Within ML-r²SCAN, tetragonal CaCu2SbAs (space group P4/nmm) is found to have a rms Fermi velocity of 7.1 ×10⁵ m/s.

Within ML-r²SCAN shifted to the HSE06 gap+SOC, monoclinic Na4PbSi2Te6 (space group C2) is found to have an onset of direct absorption at 10 per μm of 2.2 eV.

tetragonal SrCu8As4 (space group I4/m) was studied in ML-r²SCAN, where its reflectance (550 nm) equals 45 %.

Within ML-r²SCAN, monoclinic W2O3(PO4)2 (space group P21/m) is found to have a distance to the next valence band of 0.00 eV.

Within ML-r²SCAN shifted to the HSE06 gap, BeRh2O4 (space group Pnma) is found to have a refractive index at 589 nm (along c) of 2.8.

Ho4Ga2AlSi2 (space group Cmcm) was studied in ML-r²SCAN, where its elastic constant (C66) equals 62 GPa.

Within ML-r²SCAN+rVV10, tetragonal Ba2InAsPt2 (space group P4mm) is found to have a universal anisotropy index of 1.7.

Within ML-r²SCAN+rVV10, CsGa3Se5 (space group P21/c) is found to have an elastic constant (C44) of 11 GPa.

monoclinic Y11MgZn8Au7 (space group Cm) was studied in ML-r²SCAN, where its states at Fermi level with spin-orbit coupling equals 0.64 per eV per atom.

Within ML-r²SCAN, triclinic H6Pb2O7 (space group P-1) is found to have a vibrational free energy (100 K) of 155 meV/atom.

Within ML-HSE06+SOC, the junction between ZnS1−xTex (x = 0.8125) and CdxMg1−xSe (x = 0.625) on a (001) Zn0.875Cd0.125Se substrate is found to have a predicted first layer's gap of 1.8 eV.

As incorporated on the O sublattice in monoclinic Li6Ho(BO3)3 (space group P21/c) was studied in ML-DD-RSH-CAM (remark: further charges may be stable; 4f levels left out), where its transition level below conduction band (+1/0) equals 4.8 eV.